Surrogate-model predictions

At the estimated r2SCAN+rVV10 level, orthorhombic SrN6(011) deposited on rhombohedral RbTmS2(10-14) shows a separation work of 0.38 J/m2.

According to estimated r2SCAN+rVV10, cubic NdB6(111) deposited on hexagonal Zr(0001) has a separation work of 3.28 J/m2.